Machine-learning estimates, not calculations

Compound & Functional & Remark & Work per unit area to separate the interface into two free surfaces [J m-2] \\
\hline
Fm-3m Rh(100) on P21/c LaTaO4(100) & estimated r²SCAN+rVV10 & this method failed a lab check: work of separation & 1.39 \\